Task: estimate the ML-r2SCAN+rVV10 result for a film of Ga(010) on TaN-terminated ε-Fe2N-type Ta₂N(112̄1) (remark: this method failed a lab check).
Answer: work of separation 2.8 J/m²

Q: What does ML-r2SCAN+rVV10 give for a film of CuPd(110) on TiSi-terminated Mn5Si3-type Ti₅Si₃(101̄1) (remark: this method failed a lab check)?
A: The work of separation is 3.8 J/m².